Values estimated by a neural network for materials that may not exist

ML-r2SCAN+rVV10 run on orthorhombic Ag2In3CrTe7 in No. 36 finished: universal anisotropy index A^U = 0.56
ML-r²SCAN run on Ca2HfZrO6 in P21/c finished: universal anisotropy index A^U = 0.069
ML-r²SCAN run on tetragonal Al2AuBaSb in No. 107 finished: universal anisotropy index A^U = 0.42
ML-r²SCAN run on monoclinic Au2RuLa4 in No. 12 finished: universal anisotropy index A^U = 1.21
ML-r²SCAN run on RhS3Sb4 in P2/m finished: universal anisotropy index A^U = 2.61
ML-r²SCAN run on Sr2Mg3Hf2 in C2/m finished: universal anisotropy index A^U = 1.72
ML-r²SCAN run on monoclinic Ga3ZnSr3 in No. 12 finished: universal anisotropy index A^U = 0.67
ML-r²SCAN run on GdNi4Sn in F-43m finished: universal anisotropy index A^U = 0.227